| formula | symmetry | system | theory | result |
|---|---|---|---|---|
| RbAuO2 | Pmmm | temp. 300 K | ML-r2SCAN | isotopically pure lattice thermal conductivity 9.4 W m⁻¹ K⁻¹ |
| MnFe2F9 | P222 | temp. 300 K | ML-r²SCAN+U | isotopically pure lattice thermal conductivity 2.99 W m⁻¹ K⁻¹ |
| KYS2 | I-42d | temperature: 300 | ML-r²SCAN+rVV10 | isotropic average of the lattice thermal conductivity tensor at room temperature without isotopic disorder (phonon Boltzmann equation, r2SCAN meta-GGA) 1.56 W m⁻¹ K⁻¹ |
| BaSr2ZrO5 | I4/mcm | at 300 K | ML-r²SCAN+U | isotopically pure lattice thermal conductivity 1.83 W m⁻¹ K⁻¹ |
| NaZn4AuSc2O8 | P2_12_12 | temp. 300 K | ML-r2SCAN | isotopically pure lattice thermal conductivity 7.9 W m⁻¹ K⁻¹ |
| TiV3O8 | P1 | temp. 300 K | ML-r²SCAN+U | isotopically pure lattice thermal conductivity 7.9 W m⁻¹ K⁻¹ |
| KSrP | Pnma | at 300 K | ML-r2SCAN | isotopically pure lattice thermal conductivity 1.67 W m⁻¹ K⁻¹ |
| MgLu2S4 | Ccc2 | temp. 300 K | ML-r2SCAN | isotopically pure lattice thermal conductivity 4.9 W m⁻¹ K⁻¹ |
| ScSnSbO6 | P4_2nm | temperature: 300 | ML-r2SCAN | isotropic average of the lattice thermal conductivity tensor at room temperature without isotopic disorder (phonon Boltzmann equation, r2SCAN meta-GGA) 25.5 W m⁻¹ K⁻¹ |
| Ca2ZnMoO6 | I4/m | temp. 300 K | ML-r2SCAN | isotopically pure lattice thermal conductivity 2.45 W m⁻¹ K⁻¹ |
| HfVO4 | I4_1/a | temp. 300 K | ML-r2SCAN | isotopically pure lattice thermal conductivity 7.0 W m⁻¹ K⁻¹ |
| Ba2Ac2Cu4Sn2S11 | I4_1/amd | temp. 300 K | ML-r2SCAN | isotopically pure lattice thermal conductivity 0.75 W m⁻¹ K⁻¹ |
| Sn3N4 | P2_1/c | - | ML-r2SCAN | isotropic average of the lattice thermal conductivity tensor at room temperature without isotopic disorder (phonon Boltzmann equation, r2SCAN meta-GGA) 25.0 W m⁻¹ K⁻¹ |
| BaSnSb2S6 | Pmn2_1 | temp. 300 K | ML-r2SCAN | isotopically pure lattice thermal conductivity 0.87 W m⁻¹ K⁻¹ |
| CdNi2O3 | Cmc2_1 | temperature: 300 | ML-r2SCAN | isotropic average of the lattice thermal conductivity tensor at room temperature without isotopic disorder (phonon Boltzmann equation, r2SCAN meta-GGA) 9.3 W m⁻¹ K⁻¹ |
| Co3Sb4O6F6 | R3 | temp. 300 K | ML-r²SCAN+U | isotopically pure lattice thermal conductivity 1.40 W m⁻¹ K⁻¹ |
| Hf(NO4)F | Pna2_1 | temp. 300 K | ML-r2SCAN | isotopically pure lattice thermal conductivity 1.55 W m⁻¹ K⁻¹ |
| LiMg3VSi3P8 | P-4 | temperature: 300 | ML-r2SCAN | isotropic average of the lattice thermal conductivity tensor at room temperature without isotopic disorder (phonon Boltzmann equation, r2SCAN meta-GGA) 12.9 W m⁻¹ K⁻¹ |
| Sr2BiTaO6 | P2_1 | temperature: 300 | ML-r2SCAN | isotropic average of the lattice thermal conductivity tensor at room temperature without isotopic disorder (phonon Boltzmann equation, r2SCAN meta-GGA) 1.62 W m⁻¹ K⁻¹ |
| K4Sr3Li2Zn3As6 | P-1 | at 300 K | ML-r2SCAN | isotopically pure lattice thermal conductivity 1.27 W m⁻¹ K⁻¹ |
| SeAsS | P-1 | - | ML-r²SCAN+rVV10 | isotropic average of the lattice thermal conductivity tensor at room temperature without isotopic disorder (phonon Boltzmann equation, r2SCAN meta-GGA) 1.38 W m⁻¹ K⁻¹ |
| Cs2Ce2Te5 | P4_2/n | temp. 300 K | ML-r2SCAN | isotopically pure lattice thermal conductivity 0.67 W m⁻¹ K⁻¹ |
| Pd2Mg4O9 | P-3c1 | - | ML-r2SCAN | isotropic average of the lattice thermal conductivity tensor at room temperature without isotopic disorder (phonon Boltzmann equation, r2SCAN meta-GGA) 11.5 W m⁻¹ K⁻¹ |
| CsScGaSbO5 | I4/mmm | temp. 300 K | ML-r2SCAN | isotopically pure lattice thermal conductivity 3.5 W m⁻¹ K⁻¹ |
| Sr2ZnPN | Pca21 | at 300 K | ML-r2SCAN | isotopically pure lattice thermal conductivity 3.8 W m⁻¹ K⁻¹ |
| Ti3In4Au2O15 | C2/c | temp. 300 K | ML-r2SCAN | isotopically pure lattice thermal conductivity 4.1 W m⁻¹ K⁻¹ |
| Cu4Ag2Ge3Se6S3 | Cmc2_1 | temp. 300 K | ML-r²SCAN+rVV10 | isotopically pure lattice thermal conductivity 0.86 W m⁻¹ K⁻¹ |
| Hf3N4 | Cmcm | temperature: 300 | ML-r2SCAN | isotropic average of the lattice thermal conductivity tensor at room temperature without isotopic disorder (phonon Boltzmann equation, r2SCAN meta-GGA) 9.7 W m⁻¹ K⁻¹ |
| LiCoO2 | R-3m | temperature: 300 | ML-r2SCAN | isotropic average of the lattice thermal conductivity tensor at room temperature without isotopic disorder (phonon Boltzmann equation, r2SCAN meta-GGA) 30.4 W m⁻¹ K⁻¹ |
| NiTcO3 | R-3 | at 300 K | ML-r²SCAN+U | isotopically pure lattice thermal conductivity 17.2 W m⁻¹ K⁻¹ |
| Rb3LaAc2S6 | C2/m | temp. 300 K | ML-r²SCAN+rVV10 | isotopically pure lattice thermal conductivity 2.30 W m⁻¹ K⁻¹ |
| AgGa5Se8 | C2 | temp. 300 K | ML-r2SCAN | isotopically pure lattice thermal conductivity 2.88 W m⁻¹ K⁻¹ |